## Hf1 S6 Si2 in P-31m, #162
ML-r2SCAN+rVV10 results
incompressibility: 36.3 GPa

## KPb2MgZnNb3O12 in I41/a
ML-r2SCAN+U results
formation energy from the elements: -2.49 eV per atom

## Bi3 Fr5 Pt1 Sr3 in Pnma, #62
ML-DFT-HSE06 results
predicted bandgap: 0.93 eV

## Mo7 O16 Pt1 in P1, #1
ML-r2SCAN+rVV10 results
predicted bandgap: 0.00 eV

## Au(111) on top of MnP-structured PtSi(111)
ML-r2SCAN+rVV10 results
remark: this method failed a lab check
interfacial work of separation: 2.25 J m⁻²

## Au1 Ga1 Ge1 S4 in I-4, #82, Ge antisite on the Ga site (Ge_{Ga})
ML-DFT-HSE06 results
remark: further charges may be stable
donor level (0/+) above Ev: 1.99 eV

## TmGaF6 in Fm-3m
ML-DFT-r2SCAN results
high-frequency dielectric constant ε∞: 1.99

## amorphous Nb23.7Ca5Ga2.8O68.5
ML-r2SCAN+rVV10 results
remark: a learned potential made the glass
ρ: 4.27 g cm⁻³